Surrogate-model predictions

compound & method & remark & result \\
\hline
Cu$_{6}$Sn$_{5}$(001) [C2/c]/ScS(100) [Fm-3m] & ML-r2SCAN+rVV10 & - & work of separation per unit area 1.1 J/m^2 \\
NdGa$_{2}$(10-11) [P6/mmm]/OsSb$_{2}$(010) [Pnnm] & ML-r2SCAN+rVV10 & this method failed a lab check: work of separation & work of separation per unit area 1.8 J/m^2 \\
RhTe(10-10) [P6$_{3}$/mmc]/TiIr$_{3}$(100) [Pm-3m] & ML-r2SCAN+rVV10 & - & work of separation per unit area 3.1 J/m^2 \\
P6322 Ni3N(0001) on I4/mcm Mo2B(001) & ML-r2SCAN+rVV10 & - & work of separation per unit area 5 J/m^2 \\
Im-3m Mo(100) on P21/c Ag2SiS3(001) & ML-r2SCAN+rVV10 & this method failed a lab check: work of separation & work of separation per unit area 2.4 J/m^2 \\
YCu$_{5}$(10-10) [P6/mmm]/MnF$_{2}$(100) [P4$_{2}$/mnm] & ML-r2SCAN+rVV10 & this method failed a lab check: work of separation & work of separation per unit area 1.9 J/m^2 \\
Hf(0001) on a RhSi(110) (FeSi structure) substrate & ML-r2SCAN+rVV10 & this method has passed no lab check, and failed one on pairs that react & interface separation energy 3.9 J/m^2 \\
Te(10-10) [P3$_{1}$21]/MgBe$_{2}$N$_{2}$(10-11) [P-3m1] & ML-r2SCAN+rVV10 & - & work of separation per unit area 0.4 J/m^2 \\
PrCd(111) [Pm-3m]/Al(100) [Fm-3m] & ML-r2SCAN+rVV10 & - & work of separation per unit area 1.9 J/m^2 \\
Fd-3m ScNi2(100) on P63/mmc V2AlC(0001) & ML-r2SCAN+rVV10 & - & work of separation per unit area 4.4 J/m^2 \\
P4/mbm Ta3B2(111) on Fm-3m LaH2(111) & ML-r2SCAN+rVV10 & - & work of separation per unit area 2.4 J/m^2 \\
Co(110) [Fm-3m]/TiS$_{2}$(0001) [P-3m1] & ML-r2SCAN+rVV10 & this method failed a lab check: work of separation & work of separation per unit area 1.7 J/m^2 \\